Estimated by a model fitted to DFT

Te1 Zn1, In_{Zn}-S_{Te} complex by estimated HSE06 hybrid DFT -> binding energy (positive if they attract) (Fermi level at the valence band's top) 0.16 eV
monoclinic ZrO2 (space group P21/c), Fe on Zr's site next to Y on Zr's site by surrogate HSE06 hybrid DFT -> binding energy (positive if they attract) (Fe_Zr(+1) + Y_Zr(0) → Fe_Zr–Y_Zr(+1)) 0.53 eV
alpha-Al2O3 (space group No. 167), Ag_{Al}-Li_{i} complex by estimated HSE06 hybrid DFT -> binding energy (positive if they attract) (Ag_Al(-2) + Li_i(+1) → Ag_Al–Li_i(-1)) 1.32 eV
O1 Zn1, Be_{Zn}-P_{Zn} complex by ML-HSE06 hybrid DFT -> binding energy (positive if they attract) (between neutral defects) 0.26 eV
Si, cobalt interstitial complexed with the vanadium interstitial by estimated HSE06 hybrid DFT -> binding energy (positive if they attract) (Fermi level at the valence band's top) -0.37 eV
beta-Ga2O3 (space group C2/m), Fe on Ga's site next to P on O's site by ML-estimated HSE06 hybrid DFT -> binding energy (positive if they attract) (Fe_Ga(0) + P_O(+5) → Fe_Ga–P_O(+5)) 0.16 eV
ordered Hf0.5Zr0.5O2 (space group No. 7), Lu_{Hf}-V_{Hf} complex, ordered alloy phase by estimated HSE06 hybrid DFT -> binding energy (positive if they attract) (Fermi level at the conduction band's bottom) -0.48 eV
Se1 Zn1, P_{Zn}-V_{Se} complex by surrogate HSE06 hybrid DFT -> binding energy (positive if they attract) (P_Zn(+1) + v_Se(0) → P_Zn–v_Se(+1)) 0.96 eV
hexagonal La2O3 (space group No. 164), C_{La}-Ca_{La} complex by ML-estimated HSE06 hybrid DFT -> binding energy (positive if they attract) (C_La(+2) + Ca_La(0) → C_La–Ca_La(+2)) 0.77 eV
Al1 N1, B_{Al}-Mn_{Al} complex by ML-estimated HSE06 hybrid DFT -> binding energy (positive if they attract) (Fermi level at the valence band's top) -0.08 eV
rutile TiO2 (space group P42/mnm), As on O's site next to Zr on Ti's site by ML-predicted HSE06 hybrid DFT -> binding energy (positive if they attract) (As_O(+3) + Zr_Ti(0) → As_O–Zr_Ti(+3)) -0.01 eV
bixbyite Y2O3, C_{Y}-Ge_{Y} complex by surrogate HSE06 hybrid DFT -> binding energy (positive if they attract) (C_Y(+1) + Ge_Y(+1) → C_Y–Ge_Y(+2)) 0.99 eV
bixbyite In2O3 (space group Ia-3), W on In's site next to a vacancy of O by ML-estimated HSE06 hybrid DFT -> binding energy (positive if they attract) (between neutral defects) 0.15 eV
beta-Si3N4 (space group P63/m), I on N's site next to In on Si's site by estimated HSE06 hybrid DFT -> binding energy (positive if they attract) (I_N(0) + In_Si(-1) → I_N–In_Si(-1)) 0.54 eV
zincblende ZnS (space group No. 216), Hf_{Zn}-Si_{S} complex by ML-estimated HSE06 hybrid DFT -> binding energy (positive if they attract) (Fermi level at the conduction band's bottom) 0.77 eV
zircon-type HfSiO4, Se_{O}-Zr_{Si} complex by ML-predicted HSE06 hybrid DFT -> binding energy (positive if they attract) (Se_O(0) + Zr_Si(-2) → Se_O–Zr_Si(-2)) 1.13 eV